Surrogate-model predictions

compound  symmetry  case  method  remark  result
hexagonal La2O3  P-3m1  Lu on La's site next to Y on La's site  ML-HSE06  -  pair binding energy at total charge -1 0.11 eV
3C-SiC  F-43m  interstitial Co atom and Sn occupying one C site side by side  ML-HSE06  -  fixed-charge binding energy for Sn_C(+1) + Co_i(+2) → Sn_C–Co_i(+3) -0.2 eV
alpha-quartz SiO2  P3221  Be on Si's site next to C on Si's site  estimated HSE06  shallow levels aren't counted  transition level above valence band (+1/0) 0.98 eV
InGaZnO4  P2/m  Al on Zn's site next to Fe on In's site, an ordered alloy  ML-estimated HSE06  -  charge-conserving binding energy for Al_Zn(+1) + Fe_In(0) → Al_Zn–Fe_In(+1) -0.01 eV
sapphire (Al2O3)  -  nearest-neighbor pair of a Si_Al substitution and substitutional I on the O sublattice  surrogate HSE06  shallow levels aren't counted  thermodynamic charge transition level (+2/0) from the valence band 6.02 eV
Hf0.5Zr0.5O2 in hafnia's polar orthorhombic form, with Hf and Zr in alternate (001) planes  -  nearest-neighbour configuration of an extra N atom between lattice sites and the V_Zr defect  estimated HSE06  -  binding energy (positive if they attract) (v_Zr(-1) + N_i(+2) → v_Zr–N_i(+1)) 4.33 eV
monoclinic HfO2  -  extra Hf atom between lattice sites in the first coordination shell of one Si atom in place of a host Hf atom  surrogate HSE06  shallow levels aren't counted  transition level above valence band (+4/+3) 3.3 eV
zinc-blende CdTe  -  nearest-neighbour pair of Nb occupying one Cd site and one F atom in an interstitial position  estimated HSE06  -  E_B (neutral) 1.63 eV
bulk 2H-MoS2  -  fluorine at a sulfur site paired with tellurium on the sulfur site  ML-HSE06  -  association energy for F_S(-1) + Te_S(0) → F_S–Te_S(-1) 0.44 eV
β-Ga2O3  C2/m  Li on Ga's site next to a vacancy of Ga  ML-estimated HSE06  -  binding energy, neutral complex from neutral partners 1.56 eV
zinc-blende ZnSe  F-43m  Se_Zn-Sn_Zn pair  surrogate HSE06  -  energy released by the reaction Se_Zn(0) + Sn_Zn(0) → Se_Zn–Sn_Zn(0) 0.78 eV
HfSiO4  I41/amd  C_Hf-Co_i complex  ML-predicted HSE06  shallow levels aren't counted  (0/-1) level measured from the valence band maximum 4.36 eV
wurtzite ZnO  -  extra, interstitial Cu atom beside Zn at an O site  estimated HSE06  -  binding energy of the pair in charge state +3 -0.39 eV
wurtzite AlN  P63mc  vacancy left by a missing N atom and an empty N lattice site on neighbouring sites  surrogate HSE06  -  energy released by the reaction v_N(-1) + v_N(-1) → v_N–v_N(-2) 0.97 eV
C  Fd-3m  F_i-N_i pair  surrogate HSE06  -  energy released by the reaction F_i(-1) + N_i(0) → F_i–N_i(-1) 1.11 eV
anatase TiO2  -  Mg on Ti's site next to Na on Ti's site  ML-estimated HSE06  shallow levels aren't counted  location of ε(-3/-5) above the valence band edge 1.85 eV
2H-WSe2  P63/mmc  Cl_i-Mn_i pair  surrogate HSE06  -  fixed-charge binding energy for Cl_i(0) + Mn_i(+1) → Cl_i–Mn_i(+1) 0.8 eV
Ge  Fd-3m  Se atom at an interstitial site [0], diamond-cubic  ML-estimated r2SCAN  -  rate-limiting migration barrier 1.33 eV
zinc-blende SiGe  -  S at a Si site beside a C atom occupying a Ge site, an ordered alloy  surrogate HSE06  -  complex binding energy for total charge 0 0.72 eV
wurtzite GaN  P63mc  nearest-neighbor pair of the Ga vacancy and a Li_Ga substitution  ML-HSE06  shallow levels aren't counted  ε(+1/0) referenced to the valence band edge 0.72 eV
GeO2  -  W atom at an interstitial site carrying total charge +6, α-quartz  ML-r2SCAN  -  diffusion barrier 1.78 eV
zircon (ZrSiO4)  -  hafnium on the zirconium site beside chlorine in place of one oxygen atom  ML-HSE06  -  binding energy of the pair in charge state +1 0.13 eV
baddeleyite (ZrO2)  -  Zr monovacancy next to a vacancy on the Zr sublattice  ML-predicted HSE06  -  binding energy (positive if they attract) (v_Zr(-2) + v_Zr(-1) → v_Zr–v_Zr(-3)) 1.4 eV
beta-Si3N4  P63/m  B_Si substitutional defect adjacent to a single Fe interstitial  ML-HSE06  -  fixed-charge binding energy for B_Si(-1) + Fe_i(0) → B_Si–Fe_i(-1) 0.48 eV
bixbyite In2O3  -  C on the In sublattice with one N atom in an interstitial position as its nearest neighbour  ML-predicted HSE06  shallow levels aren't counted  E_C − ε(+2/0) 0.85 eV
hexagonal BN  -  nearest-neighbor pair of an extra, interstitial Be atom and a K atom occupying a B site  estimated HSE06  shallow levels aren't counted  -1/-2 thermodynamic level (from VBM) 5.22 eV
fluorite CeO2  -  silicon in place of one cerium atom paired with a vacancy on the cerium site  ML-predicted HSE06  -  binding energy (positive if they attract) (Si_Ce(0) + v_Ce(+1) → Si_Ce–v_Ce(+1)) 0.79 eV
SrTiO3  I4/mcm  interstitial F diffusion, tetragonal, charge -1  ML-r2SCAN  -  migration barrier 0.96 eV
C54 TiSi2  -  S substituting Ti and migrating via a Ti vacancy  estimated r2SCAN  -  activation energy for migration 4.05 eV